Crystal, Space group, Case, Theory, Remark, E(0/1-) - E_VBM [eV]
tetragonal NbO4Y, I41/a, Nb self-interstitial, ML-DD-RSH-CAM, further charges may be stable, 5.5
orthorhombic SSeSi, Cmmm, N incorporated on the Se sublattice, ML-HSE06 hybrid DFT, further charges may be stable, 0.9
tetragonal AgCa2GaS4, I-42m, Ag-on-Ca antisite defect, ML-HSE06 hybrid DFT, further charges may be stable, 0.6
tetragonal Ba3S5Ti, I4/mcm, K incorporated on the Ba sublattice, ML-r²SCAN+rVV10 with HSE06 band edges, further charges may be stable, 0.3
Ag2SeO3, P21/c, Cl on O's site, ML-r²SCAN with HSE06 band edges, further charges may be stable, 2.1
YGG (Ga5O12Y3), -, C incorporated on the O sublattice, ML-r²SCAN with HSE06 band edges, further charges may be stable, 3.5
rhombohedral AlLaO3, R-3c, N incorporated on the O sublattice, ML-HSE06 hybrid DFT, further charges may be stable, 2.0
tetragonal As4Mg2SiSn, I-4, As vacancy, ML-r²SCAN+rVV10 with HSE06 band edges, further charges may be stable, 1.1
orthorhombic BiInS3, Pnma, In-on-Bi antisite defect, ML-r²SCAN+rVV10 with HSE06 band edges, further charges may be stable, 2.0
Ga3O3(PO4), R3m, N on O's site, ML-HSE06 hybrid DFT, further charges may be stable, 1.9
orthorhombic BaGeSn, Pnma, Be incorporated on the Sn sublattice, ML-r²SCAN with HSE06 band edges, further charges may be stable, 0.4
hexagonal GaN, P63mc, Mg incorporated on the Ga sublattice, ML-r2SCAN meta-GGA, further charges may be stable, 0.3
Sm3Au3Bi4, I-43d, Sc on Sm's site, ML-r²SCAN+rVV10 with HSE06 band edges, further charges may be stable; 4f levels left out, 0.9
monoclinic BNa3P2, P21/c, Sr incorporated on the Na sublattice, ML-HSE06 hybrid DFT, further charges may be stable, 2.4
C10H12CuN8O, P-1, C vacancy, ML-HSE06 hybrid DFT, further charges may be stable, 2.8
orthorhombic MgO6PdTl2, Cmmm, Pd-on-Mg antisite defect, ML-HSE06 hybrid DFT, further charges may be stable, 1.8